In contrast, MgDy3 has an ML-estimated volume per atom of 28.8 Å³ per atom.

In contrast, Ni2O5Mo has an ML-estimated volume per atom of 11.17 Å³ per atom.

In contrast, CdCe2BaS5 has an ML-estimated volume per atom of 25.3 Å³ per atom.

In contrast, SrAl2W2O8 has an ML-estimated volume per atom of 13.58 Å³ per atom.